Surrogate-model predictions

Formula; Case; Functional; Energy barrier for diffusion (excluding formation) [eV]
zinc-blende CdTe; +1 state of Hf on interstitial sites; estimated r2SCAN; 1.15